Neural-network predictions for known or invented materials (not simulated directly)

When rhombohedral HfRh$_6$Sn in R$\bar{3}$m is calculated with ML-DFT-r2SCAN, the B$_0$ is 231 GPa.